Machine-learning estimates for materials that may not exist (not simulated directly)

[ML-r²SCAN+rVV10 with HSE06 band edges] CuAlTe2(001) [I-42d] covered by TmTl(100) [Pm-3m] (remark: this method failed a lab check; 4f levels left out): Schottky barrier to the conduction band = 1.47 eV
[ML-r²SCAN with HSE06's shift] amorphous As–Te–Se (32 at.% As, 39 at.% Te and 29 at.% Se) (remark: a learned potential made the glass; this method failed a lab check): predicted band gap energy by the Tauc method = 0.92 eV
[ML-r2SCAN] AcSiS3 (P21/c): predicted bandgap = 3.21 eV
[ML-r2SCAN] MgAlBO4 (P1) (remark: without LO-TO splitting): highest Γ-point phonon frequency = 1080 cm⁻¹
[ML-r2SCAN] CuIr on amorphous Al2O3 with 7 O/nm² between them (remark: a learned potential made the glass; this method failed a lab check): gate electrode EWF = 6.11 eV
[ML-r2SCAN] monoclinic Lu8Hf3Se18 (Cm), at T = 300 K: lattice thermal conductivity κ_pure of isotopically pure material = 2.64 W m⁻¹ K⁻¹
[ML-r²SCAN+rVV10] TaN(10-10) [P-62m]/ZnIn2Se4(100) [I-4] (remark: this method failed a lab check): ideal work of separation = 1.90 J m-2
[ML-r²SCAN+rVV10] amorphous BaAlMgOx (Ba:Al:Mg = 55:42:3) (remark: a learned potential made the glass): formation energy relative to the pure elements = -3.16 eV per atom